Surrogate-model predictions for known or invented materials.

1. S1 Sr2 in R-3m, No. 166: ML-r2SCAN estimated energy gap 0.0 eV
2. La1 Mg1 O6 Sr1 Ta1 in Pc, No. 7, hafnium replacing lanthanum (Hf$_\text{La}$): ML-r²SCAN with HSE06 band edges (remark: further charges may be stable) (1+/0) CTL above the VBM 4.9 eV